| crystal | method | remark | estimated Tauc gap [eV] |
|---|---|---|---|
| amorphous Zn81Y19 oxide | ML-r²SCAN with HSE06's shift | a learned potential made the glass; this method failed a lab check | 2.7 |
| amorphous Hf–Ti–Mg–O–N (29.4 at.% Hf, 3.6 at.% Ti, 2.9 at.% Mg, 54.5 at.% O and 9.6 at.% N) | ML-r²SCAN with HSE06's shift | a learned potential made the glass; this method failed a lab check | 3.7 |
| amorphous Nb₁₄.₁Hf₁₄.₁Ta₂.₄O₆₉.₄ | ML-r²SCAN with HSE06's shift | a learned potential made the glass; this method failed a lab check | 4.3 |
| amorphous Hf–La–Sr–O–N (24.6 at.% Hf, 13.3 at.% La, 3.8 at.% Sr, 29.2 at.% O and 29.2 at.% N) | ML-r²SCAN with HSE06's shift | a learned potential made the glass; this method failed a lab check | 3.1 |
| amorphous Al80Ni20 oxynitride with 39% N | ML-r²SCAN with HSE06's shift | a learned potential made the glass; this method failed a lab check | 3.7 |
| amorphous Zr48La18Y18Hf16 oxide | ML-r²SCAN with HSE06's shift | a learned potential made the glass; this method failed a lab check | 5.2 |
| amorphous Si–Y–Sc–Al–O–N (23.1 at.% Si, 6.2 at.% Y, 6.6 at.% Sc, 5.4 at.% Al, 29.4 at.% O and 29.4 at.% N) | ML-r²SCAN with HSE06's shift | a learned potential made the glass; this method failed a lab check | 4.4 |
| amorphous S40Se60 | ML-r²SCAN with HSE06's shift | a learned potential made the glass; this method failed a lab check | 1.8 |